Approximate values from a learned model for known or invented materials (not simulated directly):

We ran ML-DFT (r2SCAN) on Mo2Ga2Si (C2/m) and found that its interband part of Im ε(ω) at a photon energy of 5 eV is 16.7.

We ran ML-DFT (r2SCAN) on YMg4Zn3NiSn (C2/m) and found that its interband part of Im ε(ω) at a photon energy of 5 eV is 4.28.

When FePdTi (Imm2) is calculated with ML-DFT (r2SCAN), the interband part of Im ε(ω) at a photon energy of 5 eV is 8.6.

We ran ML-DFT (r2SCAN) on Sr6Mg5In (Cmmm) and found that its interband part of Im ε(ω) at a photon energy of 5 eV is 1.96.